formula & space group & system & theory & remark & result \\
\hline
Sn(100) on PbWO4(101) (scheelite structure) & - & - & ML-r2SCAN+rVV10 with HSE06 band edges & - & barrier height Φ$_{Bn}$ 1.87 eV \\
Sc$_3$GaO & C2/m, no. 12 & (101) facet & ML-DFT (r2SCAN) & - & r2SCAN-calculated oxygen adsorption energy ΔE_O -3.85 eV \\
Na$_3$SbO$_3$ & I$\bar{4}$3m, no. 217 & Y atom occupying an O lattice site & ML-r2SCAN with HSE06 band edges & further charges may be stable & ε(+/0) − E$_v$ 2.24 eV \\
FeAs$_2$ (101) [Pnnm] grown on LaAlO$_3$ (110) [Pm$\bar{3}$m], coincidence cell 3 & - & - & ML-r2SCAN+rVV10 with HSE06 band edges & - & valence band step from LaAlO$_3$ to FeAs$_2$ 3.04 eV \\
MgNp(PO$_4$)$_2$ & C2, no. 5 & - & ML-hybrid DFT (HSE06) & - & estimated band gap E$_g$ 3.55 eV \\
CrN (100) [Fm$\bar{3}$m] grown on MoSe$_2$ (0001) [P6$_3$/mmc] & - & - & ML-r2SCAN+rVV10 with HSE06 band edges & - & valence band step from MoSe$_2$ to CrN 0.18 eV \\
Y$_2$Sc$_2$BiSb & I4mm, no. 107 & (001) facet & ML-DFT (r2SCAN) & - & E$_{surf}$ 0.77 J/m2 \\
amorphous S-As-Te (32 at.% As and 6 at.% Te, balance S) & - & - & ML-r2SCAN+D3 & a learned potential made the glass & estimated band gap (tail states excluded) 1.92 eV \\
Ti$_{16}$O$_{31}$ & Imm2, no. 44 & (010) facet & ML-DFT (PBEsol) & - & workfunction 4.33 eV \\
ordered Zn$_2$Ge$_{0.125}$Si$_{0.875}$O$_4$ & I$\bar{4}$, no. 82 & - & ML-r2SCANh & - & estimated band gap E$_g$ 4.32 eV \\
Pd(001) on Nb2O5(110) (B-type pentoxide structure) & - & - & ML-r2SCAN+rVV10 with HSE06 band edges & - & barrier height Φ$_{Bn}$ 1.57 eV \\
amorphous N40Si50O10 at 2.838 g/cm³ & - & - & ML-r2SCAN+rVV10 & a learned potential made the glass & formation energy per atom -1.06 eV atom⁻¹ \\
a-Al$_2$O$_3$/Al$_3$Sr interface & - & - & ML-DFT (r2SCAN) & a learned potential made the glass & work per unit area to separate the interface without relaxation 1.55 J/m2 \\
double-layer PtSe & - & - & ML-r2SCAN+rVV10 & this method failed a lab check & work of separation 0.582 J/m2 \\
film of IrO$_2$ (110) [P4$_2$/mnm] on ZrO$_2$ (100) [P4$_2$/nmc], coincidence cell 2 & - & - & ML-r2SCAN+rVV10 with HSE06 band edges & this method failed a lab check & barrier height Φ$_{Bn}$ 2.95 eV \\
Sc7O6N3 & P-31m & O vacancy & ML-hybrid DFT (HSE06) & further charges may be stable & ε(0/-) − E$_v$ 2.96 eV \\
PbLiSe4 & I-42m & - & ML-r2SCAN+rVV10 & - & B$_0$ 35.5 GPa \\
GdYSb & I4/mmm, no. 139 & - & ML-r2SCAN+rVV10 & - & estimated band gap E$_g$ 0.00 eV \\
monolayer TiS3 on Mo(110) & - & - & ML-r2SCAN+rVV10 with HSE06 band edges & this method failed a lab check & barrier height Φ$_{Bn}$ -0.07 eV \\
Bi$_2$S$_3$ & Pnma, no. 62 & S vacancy diffusion, ion charge: -2, path: the easiest & ML-HSE06 on a learned potential's paths & - & migration energy ΔE$_m$ 0.61 eV \\
MgCu$_4$Mo$_2$H$_2$O$_9$ & Immm, no. 71 & - & ML-DFT (r2SCAN) & - & B$_0$ 122 GPa \\
CTi$_3$N$_4$ & Pm$\bar{3}$m, no. 221 & - & ML-r2SCAN-L & - & estimated band gap E$_g$ 0.00 eV \\
RbBiTeSe & F-43m & neutral Te vacancy, Te-rich & ML-r2SCAN+rVV10 & - & formation enthalpy 2.20 eV \\
WSe$_2$ (0001) [P6$_3$/mmc] covered by Tc (0001) [P6$_3$/mmc] & - & - & ML-r2SCAN+rVV10 & this method failed a lab check & work of separation 1.21 J/m2 \\